Machine-learning estimates, not calculations

LiZn(111) deposited on SrTa2O6(101)
functional: surrogate r2SCAN+rVV10
remark: this method failed a lab check: work of separation
work of separation: 1.38 J/m²

Ti2AlN(0001) deposited on MgB2(10-10)
functional: surrogate r2SCAN+rVV10
work of separation: 5.63 J/m²